crystal, theory, remark, Schottky barrier height for electrons [eV]
Pm-3m HoRh(110) on C2/c V2Se9(110), ML-r2SCAN+rVV10 with HSE06 band edges, this method failed a lab check; 4f levels left out, 0.6
Co2Si(001)/BeAl2O4(010) contact, ML-r2SCAN+rVV10 with HSE06 band edges, this method failed a lab check, 3.8
"Ta2GaC(0001)/Bi2Te3(0001) contact, lattice match 2", ML-r2SCAN+rVV10 with HSE06 band edges, this method failed a lab check, -0.7
IrO2(100)/Te(10-10) contact, ML-r2SCAN+rVV10 with HSE06 band edges, this method failed a lab check, 0.4
Nb3Sn(100)/TlCl(100) contact, ML-r2SCAN+rVV10 with HSE06 band edges, this method failed a lab check, 0.3
VRh3(100)/KTaO3(110) contact, ML-r2SCAN+rVV10 with HSE06 band edges, this method failed a lab check, -0.1
tetragonal YSi2(001)/rhombohedral Al2O3(0001) contact, ML-r2SCAN+rVV10 with HSE06 band edges, this method failed a lab check, 4.6
As(0001)/BaSiF6(11-20) contact, ML-r2SCAN+rVV10 with HSE06 band edges, this method failed a lab check, 4.3
P-6m2 MoP(0001) on I-42d ZnGeP2(110), ML-r2SCAN+rVV10 with HSE06 band edges, this method failed a lab check, 1.1
MoP(10-10)/Tb2O2Te(101) contact, ML-r2SCAN+rVV10 with HSE06 band edges, this method failed a lab check; 4f levels left out, 1.8
Cmcm TiSi2(021) on Pnma GaO2H(100), ML-r2SCAN+rVV10 with HSE06 band edges, this method failed a lab check, 0.9
Fe(110)/BaH2(100) contact, ML-r2SCAN+rVV10 with HSE06 band edges, this method failed a lab check, 1.1